Read every value below as a machine-learned estimate of what the stated method would give, not as a calculation or measurement. Some random noise has been added.

System: CuZn(110) on MgO(110) with F at a dose of 8.0e14 cm^-2 where the two meet (remark: not checked against measurements); functional: estimated DFT-r2SCAN; relaxed work of separation (cost per unit area of detaching the film, with the impurity on the more favourable face): 2.73 J/m².
Estimated DFT-r2SCAN | the Ag interstitial at an interface site in the Pd₃Sn/SiGe(100) stack (remark: an idealized interface) | segregation energy (energy change on moving the dopant from inside the semiconductor to its most stable interface site) | about -1.5 eV
Question: For Mg(0001) on Sc₂O₃(110) with Cl at an areal density of 4.4 nm^-2 trapped beneath the film (remark: not checked against measurements), what is the relaxed work of separation in estimated DFT-r2SCAN? Answer: 0.66 J/m².
Result for Ga on the Si sublattice sitting between the Al₂O₃ film and the Si(100) surface (remark: an idealized interface; a learned potential made the glass), estimated DFT-r2SCAN level, interface segregation energy: 0.04 eV.
According to estimated DFT-r2SCAN, the bulk-to-interface segregation energy for an interstitial Ti atom at the junction of Mo and Si(110) (remark: an idealized interface) equals about -2.5 eV.
When an interstitial Ni atom at the interface of Hf₂Ni (relaxed from COD 1524523) on Si(100) (remark: an idealized interface) is treated with estimated DFT-r2SCAN, the interfacial segregation energy (energy at the preferred interface site, taking the semiconductor interior as zero) is -1.1 eV.
